## K$_3$USn$_2$S$_6$ (space group C2/m)
ML-r2SCAN and r2SCAN+rVV10 results
index of refraction (n): 2.58

## KFeAs$_2$O$_7$ (space group P2$_1$/c)
ML-HSE06 results
index of refraction (n): 1.74